Machine-learning estimates, not calculations

Task: estimate the ML-predicted HSE06 result for the Te_O-Li_i pair in monoclinic HfO2 (P21/c).
Answer: binding energy (positive if they attract) (Te_O(+6) + Li_i(+1) → Te_O–Li_i(+7)) -0.93 eV

Task: estimate the surrogate HSE06 result for a Mn atom occupying an Al site paired with Zr at an Al site in α-Al2O3 (remark: shallow levels aren't counted).
Answer: transition level below conduction band (+3/+2) 7.79 eV

Task: estimate the surrogate HSE06 result for Co_int [0] in 3C-SiC.
Answer: migration enthalpy 1.74 eV